Surrogate-model predictions

Crystal; Functional; Work of separation per unit area [J/m2]
hexagonal lanthanum(0001)/titanium disilicide (010) (Fddd) junction; estimated r2SCAN+rVV10; 2.69
monoclinic niobium diarsenide (201̄)/hexagonal aluminum diboride (101̄2) junction; estimated r2SCAN+rVV10; 2.01